Estimates from a network trained on simulations for materials that may not exist (not simulated directly):

Compound & Space group & System & Method & Result \\
\hline
TaTi$_2$CN$_2$ & R-3m & - & ML-r²SCAN & bulk elastic modulus 308 GPa \\
W$_2$O$_3$S & P-6m2 & neutral vacant sulfur site, S-rich conditions & ML-r²SCAN+rVV10 & energy of formation 3.1 eV \\